Machine-learning estimates for known or invented materials:

Calculations on CuPd (110) bonded to Ni₂Si (210) with ML-r²SCAN+rVV10 (remark: this method failed a lab check) yield a W_sep of 3.66 J m-2.

With ML-r²SCAN+rVV10, we obtain for Sr (001) bonded to Zr-terminated CaZrO₃ (010) (remark: this method failed a lab check) a W_sep of 1.23 J m-2.

Calculations on Cd (0001) bonded to Y₂SiO₅ (001) with ML-r²SCAN+rVV10 (remark: this method failed a lab check) yield a W_sep of 0.68 J m-2.

With ML-r²SCAN+rVV10, we obtain for Hf (0001) bonded to AlPO₄ (10−12) (remark: this method failed a lab check) a W_sep of 1.83 J m-2.